# ML estimates for materials that may not exist (not first-principles results)

ML-DFT-r2SCAN run on La3Ac5O12 (lanthanum actinium oxide) (space group I212121), 300 K finished: four-phonon percentage of the total scattering rate of heat-carrying phonons = 3.5
ML-DFT-r2SCAN run on MgZnO2 (space group Pna21), at 300 K finished: four-phonon percentage of the total scattering rate of heat-carrying phonons = 5.1
ML-DFT-r2SCAN run on TlSiSe (space group P21/c), 300 K finished: four-phonon percentage of the total scattering rate of heat-carrying phonons = 21
ML-DFT-r2SCAN run on CdCuSi4O10 (space group P-1), at 300 K finished: four-phonon percentage of the total scattering rate of heat-carrying phonons = 27
ML-DFT-r2SCAN run on BaGaPO (space group P3m1), at 300 K finished: four-phonon percentage of the total scattering rate of heat-carrying phonons = 10
ML-DFT-r2SCAN run on CaZnO2 (calcium zinc oxide) (space group Pnma), 300 K finished: four-phonon percentage of the total scattering rate of heat-carrying phonons = 14
ML-DFT-r2SCAN run on PdHgIrO6 (space group P-31c), at 300 K finished: four-phonon percentage of the total scattering rate of heat-carrying phonons = 10
ML-DFT-r2SCAN run on TbGd5Sc3RhO15 (space group P-1), 300 K finished: four-phonon percentage of the total scattering rate of heat-carrying phonons = 8